Surrogate-model predictions for possibly hypothetical materials (not first-principles results)

formula; space group; functional; shear modulus G [GPa]
Ge3N4Sc8; R3m, #160; ML-r²SCAN; 84
Mo3Ni20B6; Imm2; ML-r²SCAN; 101
Na3BeNb6Zn2O18; Pm; ML-r2SCAN+rVV10; 80
CaGa4Pd; Cmmm, #65; ML-r²SCAN; 38
CoDy8Ga3; P63mc, #186; ML-r²SCAN; 34
Al2CdLa2O7; Cmcm, #63; ML-r²SCAN; 81
Al2Co9Nb; P63/mmc, #194; ML-r²SCAN; 63
Br2Cl2HgTl2; C2/m, #12; ML-r2SCAN+rVV10; 7